Approximate values: calculated results with some random noise added.

Within approximate PBE0, the charge-state transition level (2+/3+) referenced to the VBM for C on O's site next to a vacancy of O in HfZrO4 (Pc, an ordered alloy) comes to 2.66 eV.
With exchange and correlation described by approximate r2SCAN+rVV10 with HSE06 band edges, the conduction band lineup (GaP measured from BaTe3) for a cubic GaP (100)/tetragonal BaTe3 (001) junction is about 0.34 eV.
Using approximate hybrid DFT (HSE06), we find that the E_bind for p-type limit, EF = Ev (isolated defects minus complex) for In on the Ga site paired with Mg on the Ga site (In_Ga–Mg_Ga) in GaN (gallium nitride) (remark: a level of In_Ga–Mg_Ga(0) may be missing) is 0.16 eV.
The approximate hybrid DFT (HSE06) result for the E_bind for Mg_C^{2-} + O_C^{0} -> (Mg_C–O_C)^{2-} (isolated defects minus complex) of Mg on C's site next to O on C's site in C (Fd-3m) is about 4.91 eV.
If you need the charge-state transition level (0/1+) referenced to the VBM for Li on the Zn site paired with Si on the Ga site (Li_Zn–Si_Ga) in InGaZnO4 (indium gallium zinc oxide) (P2/m, modeled as an ordered alloy), approximate PBE0 gives about 0.34 eV.
Applied to the Cu interstitial at the interface between the Si layer and the underlying Si0.75Ge0.25(001) (1.66×10¹⁴/cm²) (remark: the alloy is an ordered stand-in), approximate DFT (r2SCAN) gives the bulk-to-interface segregation energy ΔE_seg (Si0.75Ge0.25 bulk reference) as about -0.03 eV.
Entry for B on the Si site paired with Be on the Si site (B_Si–Be_Si) in 4H-CSi (P6_3mc): approximate hybrid DFT (HSE06) E_bind for neutral pair from neutral constituents (isolated defects minus complex) = about 1.0 eV.
Here the change in band lineup (Si minus Si0.75Ge0.25) for the O interstitial at the interface between the Si layer and the underlying Si0.75Ge0.25(001) (0.83×10¹⁴/cm²) (remark: the alloy is an ordered stand-in; a nearly equal site gives another shift) is given by approximate DFT (r2SCAN) as 0.0 eV.
The approximate hybrid DFT (HSE06) metastable charge-state transition level (0/1+) referenced to the VBM for C on the O site paired with Sn on the Hf site (C_O–Sn_Hf) in monoclinic HfO2 (P2_1/c) is about 2.91 eV.
Approximate r2SCAN with HSE06 band edges predicts the electron barrier height for a GdB2/Ge (110) Schottky junction (remark: this method failed its lab check; 4f levels left out) to be 0.77 eV.
